Q: What does an ML model of a learned potential give for a-Al-Si-Y-O-N (cation ratio Al:Si:Y = 45:39:16, N/(N+O) = 0.2)?
A: The mass density (ρ) is 3.2 g/cm3.

Q: What does ML-r2SCAN give for Ag1 Au2 Mn1 Pd2 Sn1 (P2₁/m)?
A: The estimated E_gap is 0.0 eV.

Q: What does ML-r2SCAN+rVV10 with HSE06 band edges give for Pm-3m ScF3(110) on Fm-3m BaTe(110)?
A: The E_v(ScF₃) - E_v(BaTe) is -5.8 eV.

Task: estimate the ML-r2SCAN result for Au3 Er3 Sb4 (I4̄3d).
Answer: electron effective mass 0.27 mₑ

Q: What does ML-r2SCAN give for Cu at infinite dilution in hafnium (P6₃/mmc)?
A: The enthalpy of solution from the pure element is 0.7 eV.

Task: estimate the ML-r2SCAN result for Ti at infinite dilution in palladium.
Answer: enthalpy of solution from the pure element -3.2 eV

Q: What does ML-r2SCAN and HSE06 give for MgGa2Al2O7 (P21/m)?
A: The static dielectric constant κ is 9.

Q: What does ML-r2SCAN give for Be2 N3 Nb1 (C2/c) (at 300 K)?
A: The κ_L (isotopically pure) is 16 W/(m K).